Properties predicted by machine learning for real and hypothetical materials (not calculations).

- (110)-oriented Bi₂ZnTe₃Se surface (No. 82), from the bulk band edges: ML-r2SCAN+rVV10 ionization potential 5.14 eV